According to ML-r²SCAN+rVV10 with HSE06 band edges, ThOTe(001) covered by MgO(100) has a valence band offset ΔEv (positive if lower in the substrate) of -0.83 eV.

At the ML-DFT-r2SCAN level, BiPdS (P213, #198) (remark: without LO-TO splitting) shows a top zone-centre optical mode of 268 cm^-1.

At the ML-r²SCAN+rVV10 with HSE06 band edges level, F-43m InP(111)B on P42/nmc ZrO2(101) shows a valence band offset ΔEv (positive if lower in the substrate) of 3.24 eV.

At the ML-r²SCAN+rVV10 with HSE06 band edges level, monolayer PdSe2 on Td-WTe2 (remark: this method failed a lab check) shows an electron barrier height of 1.09 eV.

According to ML-r²SCAN+rVV10, amorphous 61Nb2O5–39Al2O3 (mol%) (remark: a learned potential made the glass) has a formation energy relative to the pure elements of -2.96 eV atom⁻¹.

At the ML-DFT-HSE06 level, La_Ca in Ca2Sb2O5 (P21/m, #11) (remark: further charges may be stable) shows an ε(+/0) − Ev of 2.85 eV.

According to ML-DFT-r2SCAN, a (10-10) slab of Be2Fe6B (P-62m, #189) has a workfunction of 4.59 eV.

At the ML-HSE06 + spin-orbit coupling level, GaSb/Al0.875In0.125P, pseudomorphic on AlAs0.5Sb0.5(001) (remark: this method failed a lab check) shows a valence band offset ΔEv (positive if lower in the second layer) of 1.37 eV.

According to ML-DFT-r2SCAN, v_N⁰ in Zr3Nd2N3 (P4/nmm, #129) (N-rich conditions) has a ΔEf of 3.98 eV.

At the ML-DFT-r2SCAN level, Sc16Sb11Bi (P-4, #81) shows a bulk modulus B of 72 GPa.

At the ML-DFT-r2SCAN level, crystalline WZrC2 on amorphous HfSiO4 with 4.5 O/nm² between them (remark: a learned potential made the glass; this method failed a lab check) shows a WF_eff of 4.15 eV.

According to ML-r²SCAN+rVV10, the (100) surface of InAl3As4 (Pmn21) (from the bulk band edges) has a VBM depth below vacuum of 5.48 eV.

At the ML-DFT-r2SCAN level, Sc3Au2Si (P63/mcm, #193) shows a shear modulus μ of 35.8 GPa.

According to ML-DFT-r2SCAN, amorphous SiO2/HfO2 with an oxide layer of U, at 10.9×10¹⁴ cations/cm² (remark: a learned potential made the glass; this method failed a lab check; the HfO2 is largely crystalline) has a Vt shift of -0.257 V.

At the ML-DFT-r2SCAN level, the (11-1) surface of CoVO4 (P21/c) shows a VBM depth below vacuum of 7.40 eV.

At the ML-DFT-r2SCAN level, Y3LaRb6As6O24 (P1, #1) shows an estimated bandgap energy of 4.69 eV.